Compound & Symmetry & Method & Remark & Result \\
\hline
Zn6Bi3AsO12 & No. 146 & ML-r2SCANh & without LO-TO splitting & top zone-centre optical mode 752 1/cm \\
C14Ag11GdN2O11 & No. 2 & ML-r2SCAN+rVV10 & - & mh 2.53 mₑ \\
GaAs1−xSbx (x = 0.875)/In0.25Al0.4375Ga0.3125Sb interface (substrate: GaSb(001)) & - & ML-HSE06+SOC & this method failed a lab check & valence band offset ΔEv (positive if lower in In0.25Al0.4375Ga0.3125Sb) 0.08 eV \\
V3Rh/Si(001), with Mg segregated at the interface & - & ML-r2SCAN with HSE06 band edges & this method failed a lab check & n-type SBH 0.50 eV \\